Formula; Symmetry; Case; Method; Heat capacity weighted anharmonic linewidth percent of frequency
Ba2NF; R-3m; at 300 K; ML-r2SCAN+rVV10; 7.90
orthorhombic AlBa2BeBrO4; Fmmm, #69; at 300 K; ML-DFT-r2SCAN; 3.35